Compound  Space group  System  Theory  Result
orthorhombic manganese gallium selenide  Amm2, orthorhombic  300 K  ML-DFT (r2SCAN)  isotopically pure lattice thermal conductivity 6.3 W/(m K)
orthorhombic barium zinc oxysulfide  Cmcm, orthorhombic  temperature: 300  ML-DFT (r2SCAN)  mean lattice thermal conductivity with one isotope of each element at 300 K by the Boltzmann equation in r2SCAN 2.79 W/(m K)
AgBaLaF6  P-31c  at 300 K  ML-r2SCAN+U  isotopically pure lattice thermal conductivity 0.91 W/(m K)
tetragonal niobium(V) oxide  P4/n, tetragonal  temperature: 300  ML-r2SCAN+rVV10  mean lattice thermal conductivity with one isotope of each element at 300 K by the Boltzmann equation in r2SCAN 6.4 W/(m K)
orthorhombic Mg1 S3 Se1  Pnma, orthorhombic  300 K  ML-r2SCAN+rVV10  isotopically pure lattice thermal conductivity 3.9 W/(m K)
BaCa3La4Ta4O20  P-1  temperature: 300  ML-DFT (r2SCAN)  mean lattice thermal conductivity with one isotope of each element at 300 K by the Boltzmann equation in r2SCAN 2.02 W/(m K)
rhombohedral Al1 P1 S1 Zn1  R3m, rhombohedral  -  ML-DFT (r2SCAN)  mean lattice thermal conductivity with one isotope of each element at 300 K by the Boltzmann equation in r2SCAN 24.8 W/(m K)
orthorhombic As1 Sc1 Se2 Zn2  Cmc21, orthorhombic  temperature: 300  ML-DFT (r2SCAN)  mean lattice thermal conductivity with one isotope of each element at 300 K by the Boltzmann equation in r2SCAN 5.5 W/(m K)